| compound | space group | method | predicted band-gap deformation potential dE_g/d ln V [eV] |
|---|---|---|---|
| TiMn3Li2O8 | C2/m | ML-r2SCAN+U | 1.64 |